Predictions of a model fitted to DFT for materials that may not exist

Ca3Ge4Si2 (space group No. 12) by ML-r2SCAN meta-GGA => C33 106 GPa
C9H14P4NiS4 (space group P-1) by ML-r2SCAN+rVV10 => splitting of the top two valence bands 0.228 eV